crystal & functional & density [g/cm³] \\
\hline
melt-quenched amorphous Si–La–O (21.1 at.% Si, 14.7 at.% La and 64.2 at.% O) & an ML model of a learned potential & 4.11 \\
amorphous La51Si36Sc13 oxide & an ML model of a learned potential & 4.82 \\